Machine-learning estimates, not calculations

{"compound": "α-quartz silica", "space_group": "P3221, #154", "system": "scandium on the silicon site next to carbon on the silicon site", "method": "surrogate HSE06 hybrid DFT", "association energy (energy cost of separating the pair) for C_Si^{0} + Sc_Si^{0} -> (C_Si-Sc_Si)^{0} [eV]": 1.47}
{"compound": "monoclinic HfZrO4 (HZO)", "space_group": "Pc, #7", "system": "scandium on the zirconium site next to iron on the hafnium site, alloy with ordered site occupancy", "method": "estimated HSE06 hybrid DFT", "association energy (energy cost of separating the pair) for Fermi energy at the conduction band edge [eV]": -0.42}
{"compound": "wurtzite aluminum nitride", "space_group": "P63mc, #186", "system": "lithium on the aluminum site next to arsenic on the nitrogen site", "method": "ML-predicted HSE06 hybrid DFT", "association energy (energy cost of separating the pair) for As_N^{2+} + Li_Al^{0} -> (As_N-Li_Al)^{2+} [eV]": 4.7}
{"compound": "diamond cubic silicon", "space_group": "Fd-3m, #227", "system": "interstitial manganese next to a substitutional sulfur dopant", "method": "estimated HSE06 hybrid DFT", "association energy (energy cost of separating the pair) for neutral pair from neutral constituents [eV]": 1.5}
{"compound": "baddeleyite-type hafnium oxide", "system": "interstitial beryllium next to zirconium on the hafnium site", "method": "ML-HSE06 hybrid DFT", "association energy (energy cost of separating the pair) for Zr_Hf^{0} + Be_i^{2-} -> (Zr_Hf-Be_i)^{2-} [eV]": 0.28}
{"compound": "C", "space_group": "Fd-3m", "system": "interstitial H next to interstitial N", "method": "ML-HSE06 hybrid DFT", "association energy (energy cost of separating the pair) for H_i^{0} + N_i^{0} -> (H_i-N_i)^{0} [eV]": 3.65}
{"compound": "4H-silicon carbide", "space_group": "P63mc, #186", "system": "tellurium on the silicon site next to aluminum on the silicon site", "method": "ML-HSE06 hybrid DFT", "association energy (energy cost of separating the pair) for Al_Si^{-} + Te_Si^{2+} -> (Al_Si-Te_Si)^{+} [eV]": 0.89}
{"compound": "zinc blende gallium arsenide", "system": "silicon on the arsenic site next to scandium on the gallium site", "method": "surrogate HSE06 hybrid DFT", "association energy (energy cost of separating the pair) for Sc_Ga^{0} + Si_As^{-} -> (Sc_Ga-Si_As)^{-} [eV]": -0.11}
{"compound": "beta-gallium oxide", "space_group": "C2/m, #12", "system": "interstitial copper next to interstitial chromium", "method": "surrogate HSE06 hybrid DFT", "association energy (energy cost of separating the pair) for Fermi energy at the conduction band edge [eV]": 0.66}
{"compound": "ZrSiO4", "space_group": "I41/amd", "system": "Ga on Zr's site next to Y on Si's site", "method": "ML-estimated HSE06 hybrid DFT", "association energy (energy cost of separating the pair) for Ga_Zr^{-} + Y_Si^{-} -> (Ga_Zr-Y_Si)^{2-} [eV]": 0.28}
{"compound": "wurtzite zinc oxide", "system": "interstitial chromium next to magnesium on the zinc site", "method": "ML-estimated HSE06 hybrid DFT", "association energy (energy cost of separating the pair) for Fermi energy at the conduction band edge [eV]": 0}
{"compound": "wurtzite gallium nitride", "system": "nitrogen-site vacancy next to selenium on the nitrogen site", "method": "ML-predicted HSE06 hybrid DFT", "association energy (energy cost of separating the pair) for Se_N^{+} + V_N^{+} -> (Se_N-V_N)^{2+} [eV]": -0.11}
{"compound": "InGaZnO4", "space_group": "P2/m", "system": "vacancy of O next to interstitial Cr, an ordered alloy", "method": "ML-HSE06 hybrid DFT", "association energy (energy cost of separating the pair) for V_O^{0} + Cr_i^{+} -> (V_O-Cr_i)^{+} [eV]": 0.91}
{"compound": "sapphire (alumina)", "system": "sulfur on the oxygen site next to hafnium on the aluminum site", "method": "ML-HSE06 hybrid DFT", "association energy (energy cost of separating the pair) for Fermi energy at mid-gap [eV]": 0.09}
{"compound": "hexagonal lanthanum oxide", "system": "interstitial fluorine next to carbon on the lanthanum site", "method": "surrogate HSE06 hybrid DFT", "association energy (energy cost of separating the pair) for C_La^{+} + F_i^{-} -> (C_La-F_i)^{0} [eV]": 0.88}